## Ge₂Ni₃Ga₂ (R3̄m)
ML-DFT (r2SCAN) results
Poisson ratio: 0.352

## CuNi₃Ga₂ intermetallic (P3̄m1)
ML-DFT (r2SCAN) results
Poisson ratio: 0.393

## C₄₀H₂₄F₄Al₂O₈Rh₂ (P1̄)
ML-r2SCAN+rVV10 results
Poisson ratio: 0.320

## La₄IrPt intermetallic (C2/c)
ML-DFT (r2SCAN) results
Poisson ratio: 0.344

## Sb2Ge4Se7 (C2/m)
ML-r2SCAN+rVV10 results
Poisson ratio: 0.248

## vanadium gadolinium oxide V₂GdO₃ (P3̄m1)
ML-DFT (r2SCAN) results
Poisson ratio: 0.286

## GdMg₂CuNi₃ intermetallic (Cmc2₁)
ML-DFT (r2SCAN) results
Poisson ratio: 0.311

## Mg₄Zn₂Ga₅ intermetallic (P2/m)
ML-DFT (r2SCAN) results
Poisson ratio: 0.327

## zirconium tungsten carbide Zr₂WC₂ (C2/c)
ML-DFT (r2SCAN) results
Poisson ratio: 0.255

## WMoO6 (P21/m)
ML-r2SCAN+U results
Poisson ratio: 0.141

## Sc4RhCu2Al (R-3m)
ML-DFT (r2SCAN) results
Poisson ratio: 0.311

## scandium nickel silicide ScNiSi₂ (Cmcm)
ML-DFT (r2SCAN) results
Poisson ratio: 0.298

## Ta6Mo5Sn (P63/mmc)
ML-DFT (r2SCAN) results
Poisson ratio: 0.332

## Ba12Sr18Al5Ni5 (Amm2)
ML-DFT (r2SCAN) results
Poisson ratio: 0.262

## Sc₂ZnPd₃ intermetallic (I4/mmm)
ML-DFT (r2SCAN) results
Poisson ratio: 0.387

## BaSrTa2O7 (Immm)
ML-DFT (r2SCAN) results
Poisson ratio: 0.259

## gallium iron oxide Ga₃FeO₆ (Amm2)
ML-DFT (r2SCAN) results
Poisson ratio: 0.332

## CaVRh2 (P4/mmm)
ML-DFT (r2SCAN) results
Poisson ratio: 0.312

## Pb₂CoSi₂O₇ (P4̄2₁m)
ML-r2SCAN+U results
Poisson ratio: 0.323

## ZrCO₄ (C2/m)
ML-DFT (r2SCAN) results
Poisson ratio: 0.320

## copper platinum vanadium telluride Cu₆PtVTe₈ (P4̄2m)
ML-r2SCAN+rVV10 results
Poisson ratio: 0.322

## SmAsTe (Pnma)
ML-r2SCAN+rVV10 results
Poisson ratio: 0.228

## C5H8N2O (P-1)
ML-r2SCAN+rVV10 results
Poisson ratio: 0.289

## NbCoRhCu intermetallic (F4̄3m)
ML-DFT (r2SCAN) results
Poisson ratio: 0.350

## silver palladium yttrium oxide AgPdYO₄ (Imma)
ML-DFT (r2SCAN) results
Poisson ratio: 0.387

## yttrium nickel boride Y₃Ni₁₃B₂ (P6/mmm)
ML-DFT (r2SCAN) results
Poisson ratio: 0.294

## Gd3In10Ir6 (P4mm)
ML-DFT (r2SCAN) results
Poisson ratio: 0.333

## Sn₂Br₃CPO₃Cl₂ (P1̄)
ML-r2SCAN+rVV10 results
Poisson ratio: 0.270

## Sr₉Ti₂In₃ intermetallic (P6₃/m)
ML-DFT (r2SCAN) results
Poisson ratio: 0.247

## CaPd4Ba (F-43m)
ML-DFT (r2SCAN) results
Poisson ratio: 0.347

## Sc13Al2Co6CuPt (Cmcm)
ML-DFT (r2SCAN) results
Poisson ratio: 0.284

## barium bismuth nickel oxide Ba₂BiNiO₅ (Cmc2₁)
ML-DFT (r2SCAN) results
Poisson ratio: 0.301